| Crystal | Symmetry | Theory | Reflectance (633 nm) [%] |
|---|---|---|---|
| ZrRuP$_2$ | Cm | ML-r2SCAN | 51 |
| MnGa$_6$Pd$_8$Pt$_3$ | C2 | ML-r2SCAN | 58 |
| Sc$_2$MnSi$_3$ | P6$_3$/mmc | ML-r2SCAN | 50 |
| Y5MgGa4 | P6/mmm | ML-r2SCAN | 59 |
| Ti$_8$GeTe$_3$S$_3$ | R$\bar{3}$m | ML-r²SCAN+rVV10 | 50 |
| La$_3$Ni$_2$Pt$_7$ | R$\bar{3}$m | ML-r2SCAN | 60 |
| Ba12MoPd4Au10 | Pm | ML-r2SCAN | 48 |
| Hf$_3$Ti$_4$Al$_5$C$_8$ | Pm$\bar{3}$m | ML-r2SCAN | 46 |
| Lu$_3$Cu$_2$Ga$_9$ | Immm | ML-r2SCAN | 61 |
| BaAuPt$_2$ | R$\bar{3}$m | ML-r2SCAN | 52 |
| Sr$_2$NiGa$_3$Si$_4$ | P$\bar{4}$m2 | ML-r2SCAN | 54 |
| Sc2LaTi | Pmm2 | ML-r2SCAN | 60 |